ML estimates for materials that may not exist (not calculations)

crystal & space group & system & functional & remark & result \\
\hline
LaRuZn$_2$(001) surface & Cmcm, orthorhombic & - & ML-DFT (r2SCAN) & - & azimuthally averaged tensile surface stress 0.88 N/m \\
YGe3MoN7 & P-3 & - & ML-DFT (r2SCAN) & - & ΔE(VB1–VB2) 0.135 eV \\
RbTlGaAlS4 & C2/c & Si on S's site & ML-r2SCAN+rVV10 with HSE06 band edges & further charges may be stable & (0/+1) charge transition level below the CBM 1.96 eV \\
Ag$_9$AlS$_6$ & P1, triclinic & - & ML-r2SCAN shifted to the HSE06 gap & - & linear absorption coefficient (direct transitions, 589 nm) 6.3 per μm \\
TmHfGe & P4/nmm, tetragonal & - & ML-DFT (r2SCAN) & - & absorption cross section per unit volume of a small sphere in water from 700 to 1350 nm 6.17 μm²/μm³ \\
Ba$_3$Na$_4$CaCr$_3$AgF$_{24}$ & Pmm2, orthorhombic & - & ML-r2SCAN+U & - & C$_{33}$ 82 GPa \\
Ba$_2$MgC$_6$O$_6$As$_6$ & R$\bar{3}$, rhombohedral & O-on-As antisite & ML-r2SCAN with HSE06 band edges & further charges may be stable & (-1/0) charge transition level below the CBM 1.43 eV \\
Ti$_{35}$S & P$\bar{6}$m2, hexagonal & - & ML-DFT (r2SCAN) & - & volume 17.0 Å3/atom \\
ZrNi$_6$Ga & P4/mmm, tetragonal & - & ML-DFT (r2SCAN) & - & VLT (10 nm film) 17.5 % \\
PdAsP & P21/c & - & ML-DFT (r2SCAN) & - & absorption cross section per unit volume of a small sphere in water from 400 to 700 nm 8.53 μm²/μm³ \\
ordered Sn$_{0.25}$Ge$_{0.5}$Si$_{0.25}$ & I$\bar{4}$2d, tetragonal & - & ML-DD-r2SCANH with spin-orbit coupling & - & excess of the smallest direct bandgap over the fundamental bandgap at the DD-r2SCANH level 0.060 eV \\
Mg$_2$Ti$_2$Al$_4$Ga$_6$Sn & I4/mmm, tetragonal & - & ML-DFT (r2SCAN) & - & electrical resistivity times electron mean free path (ρ·λ) for transport along the best axis 13.3 ×10⁻¹⁶ Ω m² \\